Machine-learning estimates, not calculations

tetragonal SrTiO3 (I4/mcm), nearest-neighbour configuration of F occupying one O site and the Cd-on-Sr substitution by ML-estimated HSE06 => equilibrium binding energy at the host's own trapped hole's level -0.02 eV
wurtzite GaN (P63mc), Sb replacing a Ga atom next to a V_Ga vacancy by ML-estimated HSE06 => binding energy of the +1 complex 1.54 eV
LaAlO3, Ba atom at an interstitial site in charge state +2, rhombohedral by estimated HSE06 => diffusion barrier 1.95 eV
zinc-blende GaAs, single Si atom replacing As next to Hf occupying one Ga site by estimated HSE06 => reaction energy gain for Hf_Ga(+1) + Si_As(-1) → Hf_Ga–Si_As(0) 0.41 eV
silicon, nearest-neighbor pair of a Mn interstitial and Te substituting for Si by ML-estimated HSE06 => energy gain upon Te_Si(0) + Mn_i(0) → Te_Si–Mn_i(0) 0.8 eV
zinc-blende InP, Na_In-Cl_i complex by ML-estimated HSE06 (remark: shallow levels aren't counted) => +1/0 thermodynamic level (from VBM) 0.1 eV
rutile SnO2, chlorine in place of one oxygen atom paired with lithium replacing a tin atom by ML-estimated HSE06 => energy lowering upon pairing, Cl_O(+1) + Li_Sn(-1) → Cl_O–Li_Sn(0) 2.49 eV
crystalline InGaZnO4, with Ga and Zn ordered in rows, F_i-Fe_i pair by ML-HSE06 (remark: shallow levels aren't counted) => +1/0 level relative to the VBM 2.08 eV
cuprite Cu2O, In_Cu substitution paired with La at a Cu site by ML-predicted HSE06 => charge-conserving binding energy for In_Cu(0) + La_Cu(+2) → In_Cu–La_Cu(+2) 0.13 eV
zinc-blende GaP, As occupying one P site as a nearest neighbour of one Si atom in place of a host Ga atom by ML-estimated HSE06 => binding energy (Fermi level at the conduction band's bottom) 0.02 eV
α-quartz SiO2, complex of substitutional scandium on the silicon sublattice and a lithium interstitial by ML-estimated HSE06 => charge-conserving binding energy for Sc_Si(-1) + Li_i(+1) → Sc_Si–Li_i(0) 1.39 eV
beta-Si3N4, Ca on Si's site next to Ge on Si's site by ML-estimated HSE06 => binding energy associated with Ca_Si(-2) + Ge_Si(-2) → Ca_Si–Ge_Si(-4) -1.33 eV
β-Ga2O3, one Si atom in place of a host Ga atom next to the Mo-on-Ga substitution by ML-predicted HSE06 => pair binding energy at total charge +1 0 eV
2H-MoS2, Y on Mo's site next to interstitial Fe by ML-predicted HSE06 => pair binding energy at total charge +1 1.2 eV
monoclinic ZrO2, Re_Zr-Co_i pair by ML-HSE06 => binding energy of the +1 complex 0.47 eV
monoclinic HfO2, interstitial N paired with the Ba-on-Hf substitution at nearest-neighbour distance by estimated HSE06 => energy lowering upon pairing, Ba_Hf(-2) + N_i(-3) → Ba_Hf–N_i(-5) -0.73 eV